Compound; Symmetry; Case; Method; Remark; Result
Hg4SiTe6; P213; Hg on Te's site, in the growth that favours it most; ML-r²SCAN+rVV10 with HSE06 band edges; further charges may be stable; midgap formation energy 0.93 eV
InGeTe3; R-3; Sb-for-Te substitution (SbTe), in the growth that favours it most; ML-r²SCAN+rVV10 with HSE06 band edges; further charges may be stable; midgap formation energy 0.96 eV
ZrY2CaO6; R3; H in an interstitial position (H_i), in the growth that favours it most; ML-r²SCAN with HSE06 band edges; further charges may be stable; midgap formation energy 1.08 eV
CdCu2SiSeS3; Cm; Zn-for-Cu substitution (ZnCu), in the growth that favours it most; ML-r²SCAN with HSE06 band edges; further charges may be stable; midgap formation energy 0.66 eV
Al2GeO5; I4_1/amd; Zn in an interstitial position (Zn_i), in the growth that favours it most; ML-r²SCAN with HSE06 band edges; further charges may be stable; midgap formation energy 2.16 eV
LaLi6As3; R-3m; H in an interstitial position (H_i), in the growth that favours it most; ML-r²SCAN with HSE06 band edges; further charges may be stable; midgap formation energy 1.22 eV
InSe (indium(II) selenide); P6_3/mmc; N-for-Se substitution (NSe), in the growth that favours it most; ML-r²SCAN+rVV10 with HSE06 band edges; further charges may be stable; midgap formation energy 2.47 eV
HfO2; Pnma; interstitial H, in the growth that favours it most; ML-r²SCAN with HSE06 band edges; further charges may be stable; midgap formation energy 1.47 eV
SnAl2Te; I-42d; Co-for-Al substitution (CoAl), in the growth that favours it most; ML-r²SCAN with HSE06 band edges; further charges may be stable; midgap formation energy 2.86 eV
La3LiSiS7; P6_3; Br-for-S substitution (BrS); an ML model of the study of a defect (r²SCAN, against HSE06's band edges); further charges may be stable; defect formation energy (DFE) with E_F at the center of the band gap, under defect-favoring growth conditions 0.09 eV
CuScTeO; P2_1/c; antisite Te on the O sublattice (TeO), in the growth that favours it most; ML-r²SCAN with HSE06 band edges; further charges may be stable; midgap formation energy 3.16 eV
MgKP3O9; P-6c2; N-for-O substitution (NO), in the growth that favours it most; ML-r²SCAN with HSE06 band edges; further charges may be stable; midgap formation energy 0.98 eV
scheelite calcium wolframate; -; vacant O site (VO), in the growth that favours it most; ML-r²SCAN with HSE06 band edges; further charges may be stable; midgap formation energy 1.32 eV
SnAg2BaSeS3; P1; N-for-S substitution (NS), in the growth that favours it most; ML-r²SCAN+rVV10 with HSE06 band edges; further charges may be stable; midgap formation energy 2.99 eV
BaZn(BO3)F; P-6; Cs on Ba's site, in the growth that favours it most; ML-r²SCAN with HSE06 band edges; further charges may be stable; midgap formation energy 0.68 eV
ordered ZnSe0.5S0.5; P-4m2; antisite Se on the S sublattice (SeS), in the growth that favours it most; ML-r²SCAN+rVV10 with HSE06 band edges; further charges may be stable; midgap formation energy -0.04 eV
CaGeO3; Pnma; interstitial Mg; an ML model of the study of a defect (r²SCAN, against HSE06's band edges); further charges may be stable; defect formation energy (DFE) with E_F at the center of the band gap, under defect-favoring growth conditions 3.29 eV
Bi2DyO4I; P4/mmm; Sc-for-Dy substitution (ScDy), in the growth that favours it most; ML-r²SCAN with HSE06 band edges; further charges may be stable; midgap formation energy 0.54 eV
Sb2AsS2; C2/m; H in an interstitial position (H_i); an ML model of the study of a defect (r²SCAN+rVV10, against HSE06's band edges); further charges may be stable; defect formation energy (DFE) with E_F at the center of the band gap, under defect-favoring growth conditions 1.27 eV
BiTaO4 (bismuth orthotantalate); Pnna; Fe-for-O substitution (FeO), in the growth that favours it most; ML-r²SCAN with HSE06 band edges; further charges may be stable; midgap formation energy 1.70 eV
Cu15TaNb4S20; R3m; Cu vacancy, in the growth that favours it most; ML-r²SCAN with HSE06 band edges; further charges may be stable; midgap formation energy 0.16 eV
AgDySe2; P2_12_12_1; H in an interstitial position (H_i), in the growth that favours it most; ML-r²SCAN with HSE06 band edges; further charges may be stable; midgap formation energy 1.80 eV
Zn2TeSe; P-4m2; Nb on Zn's site, in the growth that favours it most; ML-r²SCAN+rVV10 with HSE06 band edges; further charges may be stable; midgap formation energy 2.04 eV
DyTlS2; R-3m; F-for-S substitution (FS); an ML model of the study of a defect (r²SCAN, against HSE06's band edges); further charges may be stable; defect formation energy (DFE) with E_F at the center of the band gap, under defect-favoring growth conditions 1.38 eV